Calculated results with some random noise added

Ca on the Al sublattice and the Al monovacancy side by side in α-Al2O3 was studied in approximate HSE06 (remark: Ca_Al–v_Al(-4) may not be converged; Ca_Al–v_Al can rearrange into a lower defect), where its transition level for -3/-4 relative to the VBM equals 2.92 eV.